Compound	Space group	System	Method	Remark	Result
amorphous Hf58Al26Zr16 oxide	-	-	ML-r2SCAN+rVV10	a learned potential made the glass	Young's modulus 151 GPa
Ba10TeSeS8	Pc	-	ML-DD-r2SCANH with spin-orbit coupling	-	predicted band gap 3.27 eV
GdGaO3 (gadolinium gallium oxide)	No. 167	-	ML-r2SCAN, quasi-harmonic to first order	-	mean linear thermal expansion at 300 K by r2SCAN 9.0 10⁻⁶/K
La9Mg7In28Sn2Pd19	No. 164	-	ML-r2SCAN meta-GGA	-	bulk modulus 81 GPa
InGaCrF6	C2	-	ML-r2SCAN+U	-	shear modulus 10.2 GPa
AlMo3AuS2O14	No. 2	(010) slab, from the bulk band edges	ML-r2SCAN meta-GGA	-	ionization energy 6.34 eV
BaZn6Ga2I2O22	No. 164	-	ML-r2SCAN+rVV10	-	bulk modulus 141 GPa
MnAlGe on GaN(0001)	-	-	ML-r2SCAN with HSE06 band edges	this method failed a lab check	electron barrier 0.78 eV